Mg6SiSb in #38 / ML-DFT (r2SCAN) / plasma energy 4.67 eV
SnO2-ZnO-GeO2-In2O3 glass (molar ratio 62.1:18.9:13.7:5.3) / ML-r2SCAN+rVV10 (remark: a learned potential made the glass) / mass density (ρ) 6.24 g/cm³
Ti16Al7InP8 in Cmmm, (100) surface / ML-DFT (r2SCAN) / E_surf 1.55 J m⁻²
Nd2InGe2 in P4/mbm / ML-DFT (r2SCAN) / intrinsic resistivity at 300 K 52 micro-ohm cm
MgI2(0001) (P-3m1)/MgGeAs2(001) (I-42d) heterojunction / ML-r2SCAN+rVV10 with HSE06 band edges / valence-band edge of MgI2 above that of MgGeAs2 -1.83 eV
Rb3Tl3SrF8 (rubidium thallium strontium fluoride) in #166 / ML-r2SCAN+rVV10 / hole effective mass 5.0 mₑ
CaLa2HgO6 (calcium lanthanum mercury oxide) in #14 / ML-r2SCAN+U / predicted bandgap energy 1.22 eV
Ba4Ta2O9 (barium tantalum oxide) in #189, at 300 K / ML-DFT (r2SCAN) / lattice thermal conductivity κ_pure of isotopically pure material 1.39 W/(m·K)